Approximate values from a learned model for possibly hypothetical materials (not simulated directly)

Compound & Symmetry & System & Theory & Result \\
\hline
Na2CaZn2O4 & Pccn & - & ML-r²SCAN & electron effective mass m* 0.36 m_0 \\
iron manganese silicide FeMnSi & Pnma & (210) facet & ML-r²SCAN & surface energy γ 1.92 J m⁻² \\
intermetallic Zn₄Cu₃Ag₁₂Au₈ & P6/mmm & - & ML-r²SCAN & formation energy -0.05 eV atom⁻¹ \\
HfPdSn (110) [F-43m] on a HfO₂ (001) [P4₂/nmc] substrate & - & - & ML-r²SCAN+rVV10 with HSE06 band edges & valence-band offset (HfPdSn minus HfO₂) 4.50 eV \\